| Formula | Space group | Method | Result |
|---|---|---|---|
| rhombohedral Cs20Cu2Sn3Se5 | R3, rhombohedral | ML-r²SCAN | hole effective mass m_p* 4.9 m_e |
| cubic PbHf3O4F6 | Fm-3m, cubic | ML-HSE06 | optical permittivity ε_opt 3.62 |